{"compound": "amorphous Mo35Hf30Zr18Al17 oxide", "method": "ML-r2SCAN+rVV10", "remark": "a learned potential made the glass", "gravimetric density [g/cc]": 6.09}
{"compound": "tetragonal CaCdTe₂", "space_group": "I4̄2d", "method": "ML-r²SCAN", "compression modulus [GPa]": 31.2}
{"compound": "R-3m KNdS2(0001) on F-43m AlAs(110)", "method": "ML-r2SCAN+rVV10 with HSE06 band edges", "remark": "4f levels left out", "valence band offset of KNdS₂ with respect to AlAs [eV]": 1.35}
{"compound": "tetragonal manganese molybdate", "space_group": "I4₁md", "method": "ML-HSE06", "predicted bandgap energy [eV]": 0.79}
{"compound": "cubic GaAl₃P₄(210)", "space_group": "P4̄3m", "method": "ML-r²SCAN", "specific surface energy [J/m²]": 1.31}
{"compound": "trigonal BaNpNi₂As₃", "space_group": "P3̄", "method": "ML-r²SCAN", "predicted bandgap energy [eV]": 0.00}
{"compound": "monoclinic TlAgBeF₄", "space_group": "P2₁/m", "method": "ML-HSE06", "electronic contribution to the dielectric constant": 2.81}
{"compound": "Rb3BiS3", "space_group": "P213", "system": "neutral S vacancy, S-rich", "method": "ML-r2SCAN+rVV10", "energy of formation [eV]": 2.44}